Machine-learning estimates, not calculations

Cd on Si's site next to Hf on Si's site in alpha-quartz SiO2 (P3221) was studied in ML-predicted HSE06, where its binding energy (positive if they attract) (Fermi level at the conduction band's bottom) equals -0.07 eV.

Within surrogate HSE06, Be on Al's site next to Be on Al's site in alpha-Al2O3 (R-3c) is found to have a binding energy (positive if they attract) (Be_Al(0) + Be_Al(+1) → Be_Al–Be_Al(+1)) of 1.01 eV.

Within ML-predicted HSE06, Pt_Si–Ag_Si in diamond cubic Si (Fd-3m) is found to have a binding energy (positive if they attract) (between neutral defects) of 1.54 eV.

Within ML-HSE06, Sb_Ga–S_N in hexagonal GaN is found to have a binding energy (positive if they attract) (between neutral defects) of -0.67 eV.

Within estimated HSE06, Ti on Hf's site next to interstitial Cu in monoclinic HfO2 (P21/c) is found to have a binding energy (positive if they attract) (Fermi level at the conduction band's bottom) of -0.08 eV.

Ga_i–Ge_Ga in monoclinic Ga2O3 was studied in surrogate HSE06, where its binding energy (positive if they attract) (Fermi level at mid-gap) equals -1.07 eV.

Within estimated HSE06, Y_Mo–Ta_Mo in 2H-MoS2 is found to have a binding energy (positive if they attract) (between neutral defects) of -0.06 eV.

Within estimated HSE06, F_i–Cl_i in bixbyite In2O3 is found to have a binding energy (positive if they attract) (Cl_i(+1) + F_i(-1) → Cl_i–F_i(0)) of 0.71 eV.

Al on Si's site next to interstitial N in 4H-SiC (P63mc) was studied in surrogate HSE06, where its binding energy (positive if they attract) (Al_Si(0) + N_i(+2) → Al_Si–N_i(+2)) equals 1.42 eV.

Within ML-HSE06, Te_P–Se_P in cubic GaP is found to have a binding energy (positive if they attract) (Fermi level at mid-gap) of -0.37 eV.

I on O's site next to S on O's site in rhombohedral LaAlO3 (R-3c) was studied in estimated HSE06, where its binding energy (positive if they attract) (I_O(+1) + S_O(+4) → I_O–S_O(+5)) equals 0.21 eV.

Mn_i–Na_W in 2H-WSe2 was studied in surrogate HSE06, where its binding energy (positive if they attract) (Na_W(-3) + Mn_i(+1) → Na_W–Mn_i(-2)) equals 2.94 eV.

Si_C–B_C in cubic diamond (C) was studied in estimated HSE06, where its binding energy (positive if they attract) (B_C(-1) + Si_C(0) + 2 h⁺ → B_C–Si_C(+1)) equals 0.58 eV.

Se_P–K_In in zinc-blende InP (F-43m) was studied in surrogate HSE06, where its binding energy (positive if they attract) (Fermi level at the conduction band's bottom) equals 0.95 eV.

Within estimated HSE06, Fe_i–Br_O in tetragonal SrTiO3 is found to have a binding energy (positive if they attract) (Br_O(+1) + Fe_i(0) → Br_O–Fe_i(+1)) of 0.05 eV.

Within ML-HSE06, C on S's site next to La on W's site in 2H-WS2 (P63/mmc) is found to have a binding energy (positive if they attract) (C_S(0) + La_W(+1) → C_S–La_W(+1)) of 1.37 eV.

Within surrogate HSE06, Cr_i–Al_La in hexagonal La2O3 is found to have a binding energy (positive if they attract) (Al_La(0) + Cr_i(0) → Al_La–Cr_i(0)) of 0.74 eV.